{"formula": "Ca3MgZn8", "sg": "R3m", "xc": "ML-r2SCAN", "bare plasma frequency ω_pl [eV]": 5.07}
{"formula": "TiSn4O10", "sg": "P-1", "case": "hydrogen interstitial", "xc": "an ML model of the study of a defect (r²SCAN, against HSE06's band edges)", "remark": "further charges may be stable", "defect formation energy at mid-gap under the most favorable growth conditions [eV]": -0.31}